Estimated by a model fitted to DFT

monoclinic HfO2, Ba on Hf's site next to Te on O's site by ML-HSE06 (remark: shallow levels aren't counted) → ε(+2/0) referenced to the valence band edge 2.19 eV
3C-SiC, nearest-neighbor pair of a Cu atom at an interstitial site and a Sr_C substitution by surrogate HSE06 (remark: shallow levels aren't counted) → ε(+3/+2) above the valence band maximum 0.32 eV
monoclinic ZrO2, nearest-neighbor pair of an extra, interstitial N atom and a Be_Zr substitution by ML-HSE06 (remark: shallow levels aren't counted) → +1/0 level, VBM-referenced 1.94 eV